ML estimates for possibly hypothetical materials (not simulated directly)

According to ML-r²SCAN + SOC, Cs2Ba2SrO4 (space group #164) has a conduction-electron spin splitting of 0 meV.
According to ML-r²SCAN + SOC, Sr2ZrO4 (space group #55) has a conduction-electron spin splitting of 0 meV.
According to ML-r²SCAN + SOC, KRbH2Cl4F24 (space group Cm) has a conduction-electron spin splitting of 0 meV.
At the ML-r²SCAN + SOC level, Sr3TiHf2O9 (space group #164) shows a conduction-electron spin splitting of 0 meV.